Compound  Symmetry  Functional  Poisson's coefficient ν
LaFeRuSn2  I-4m2, No. 119  ML-DFT-r2SCAN  0.331